ML-r2SCAN meta-GGA predicts that a neutral oxygen monovacancy (V(O)) in double perovskite Ba2YOsO6 (O-rich) has an E_f of 5.2 eV.
ML-r²SCAN+rVV10 predicts that a neutral bismuth monovacancy (V(Bi)) in Au-In-Bi compound AuInBi in #166 (Bi-rich) has an E_f of 0.9 eV.
ML-r2SCAN meta-GGA gives a neutral palladium monovacancy (V(Pd)) in Pt-Pd compound Pt7Pd9 in #139 (Pd-rich) an E_f of 1.0 eV.
ML-r2SCAN meta-GGA predicts that a neutral gallium monovacancy (V(Ga)) in MgGa3CuNi3Ge3 in #166 (Ga-rich) has an E_f of 1.0 eV.
ML-r²SCAN+rVV10 predicts that a neutral selenium monovacancy (V(Se)) in CsCuSe2 (cesium copper selenide) in #14 (Se-rich) has an E_f of 1.2 eV.
ML-r²SCAN+rVV10 predicts that a neutral sulfur monovacancy (V(S)) in CuInZrS3 (copper indium zirconium sulfide) in #62 (S-rich) has an E_f of 3.0 eV.
ML-r2SCAN meta-GGA predicts that a neutral oxygen monovacancy (V(O)) in Fe2Pd2O5 (iron palladium oxide) in #60 (O-rich) has an E_f of 3.1 eV.
ML-r2SCAN meta-GGA predicts that a neutral boron monovacancy (V(B)) in Sr6YRh(BSe3)6 in #148 (B-rich) has an E_f of 2.3 eV.
ML-r²SCAN+U gives a neutral oxygen monovacancy (V(O)) in aluminum orthoborate in #167 (O-rich) an E_f of 7.4 eV.
ML-r2SCAN meta-GGA gives a neutral cobalt monovacancy (V(Co)) in Fe-Co-Ga compound Fe3Co4Ga in #229 (Co-rich) an E_f of 1.8 eV.
ML-r2SCAN meta-GGA gives a neutral nitrogen monovacancy (V(N)) in ScHf2N (scandium hafnium nitride) in #71 (N-rich) an E_f of 4.6 eV.
ML-r2SCAN meta-GGA gives a neutral silicon monovacancy (V(Si)) in Ag2ZnSiSe4 in #7 (Si-rich) an E_f of 3.7 eV.
ML-r2SCAN meta-GGA predicts that a neutral Ga vacancy in ZnInGaO4 in P4mm (Ga-rich) has an E_f of 8.9 eV.
ML-r2SCAN meta-GGA gives a neutral rhodium monovacancy (V(Rh)) in Y-Ga-Ni-Rh compound YGaNiRh in #12 (Rh-rich) an E_f of 1.8 eV.
ML-r2SCAN meta-GGA predicts that a neutral tantalum monovacancy (V(Ta)) in Sr-Cu-Ta compound SrCu2Ta2 in #129 (Ta-rich) has an E_f of 2.0 eV.
ML-r²SCAN+rVV10 predicts that a neutral indium monovacancy (V(In)) in ScInTe2 (scandium indium telluride) in #166 (In-rich) has an E_f of -0.2 eV.